Predictions of a model fitted to DFT (not calculations):

VMnPd2 (P4/mmm), (201) surface by ML-DFT-r2SCAN → work function Φ 4.39 eV